Crystal & Symmetry & Case & Theory & Remark & (+/0) thermodynamic transition level above the valence band edge [eV] \\
\hline
platinum disulfide & P-3m1 & F_{S} defect & ML-DD-RSH-CAM & further charges may be stable & 0.54 \\
BaSiN₂ & Cmce & La_{Ba} defect & ML-r2SCAN with HSE06 band edges & further charges may be stable & 3.41 \\
CuCd₂F₈ & C2/m & Cdᵢ defect & ML-DFT-HSE06 & further charges may be stable & 1.76 \\
tin dioxide & P4₂/mnm & Hᵢ defect & ML-r2SCAN with HSE06 band edges & further charges may be stable & 2.80 \\
Ba₃AlP₃ & Cmce & Al_{P} defect & ML-DFT-HSE06 & further charges may be stable & 0.67 \\
Ga₂₇As₂₆N & P1 & N_{Ga} defect & ML-DD-RSH-CAM & further charges may be stable & 0.34 \\
AgCdAlSe₃ & Cm & Cd_{Ag} defect & ML-r2SCAN+rVV10 with HSE06 band edges & further charges may be stable & 1.32 \\
Co₂Ge₃Te₃ & R-3 & Zn_{Te} defect & ML-r2SCAN with HSE06 band edges & further charges may be stable & 0.27 \\
Cd3SeS2 & Fdd2 & In on Cd's site & ML-r2SCAN+rVV10 with HSE06 band edges & further charges may be stable & 1.86 \\
Ag₂InGaO₄ & P-3m1 & F_{O} defect & ML-DFT-HSE06 & further charges may be stable & 1.67 \\
AgMgVO4 & Pnma & Ho on Ag's site & ML-DFT-HSE06 & further charges may be stable; 4f levels left out & 2.86 \\
YNiBi & F-43m & Bi_{Y} defect & ML-r2SCAN with HSE06 band edges & further charges may be stable & 0.12 \\
Sc₂Cr₂AsP₃ & C2 & Al_{Sc} defect & ML-DFT-HSE06 & further charges may be stable & 0.10 \\
HgRh₂S₄ & Fd-3m & Hgᵢ defect & ML-r2SCAN with HSE06 band edges & further charges may be stable & 1.13 \\
Mg₂Cd₃Te₅ & I-4m2 & Cd_{Te} defect & ML-DD-RSH-CAM & further charges may be stable & 1.57 \\
Ge₃Si₁₃ & P1 & Sb_{Ge} defect & ML-r2SCAN with HSE06 band edges & further charges may be stable & 1.05 \\
ZnCd₂InAgS₅ & Pm & S_{In} defect & ML-DD-RSH-CAM & further charges may be stable & 0.60 \\
lithium uranate & I4/mmm & Br_{O} defect & ML-r2SCAN with HSE06 band edges & further charges may be stable & 2.35 \\
KDyS₂ & R3̄m & cobalt atom occupying a dysprosium lattice site & ML-r2SCAN+rVV10 with HSE06 band edges & further charges may be stable; 4f levels left out & 0.64 \\
Ga3AlN4 & Pm & O on N's site & ML-r2SCAN with HSE06 band edges & further charges may be stable & 3.68 \\
BeSiAsP & I2₁2₁2₁ & Al_{Be} defect & ML-DFT-HSE06 & further charges may be stable & 1.49 \\
corundum-type Mg₄Nb₂O₉ & - & Nb_{Mg} defect & ML-DD-RSH-CAM & further charges may be stable & 5.20 \\
Cd₄TeSeS₂ & I-42m & Ga_{Cd} defect & ML-r2SCAN+rVV10 with HSE06 band edges & further charges may be stable & 1.59 \\
NaErO₂ & C2/c & Zr_{Er} defect & ML-r2SCAN with HSE06 band edges & further charges may be stable; 4f levels left out & 5.24 \\
HfZrBe₂N₄ & P-4m2 & Beᵢ defect & ML-DFT-HSE06 & further charges may be stable & 2.32 \\
NdMoO₄Br & P-1 & Hᵢ defect & ML-DFT-HSE06 & further charges may be stable; 4f levels left out & 1.92 \\
Ag₃NbTe₂S₂ & Cmm2 & Yb_{Ag} defect & ML-r2SCAN with HSE06 band edges & further charges may be stable & 1.04 \\
CdV2O6 & C2/m & interstitial H & ML-DD-RSH-CAM & further charges may be stable & 2.04 \\
Mg₂HgTe₂S & Aem2 & Co_{Mg} defect & ML-DFT-HSE06 & further charges may be stable & 0.01 \\
Ga₂AlN₃ & Imm2 & Hf_{Ga} defect & ML-DFT-HSE06 & further charges may be stable & 3.73 \\
Al₂SnO₅ & Pnnm & Snᵢ defect & ML-DD-RSH-CAM & further charges may be stable & 5.82 \\
CaAs₂ & Pa-3 & Se_{As} defect & ML-r2SCAN with HSE06 band edges & further charges may be stable & 0.62 \\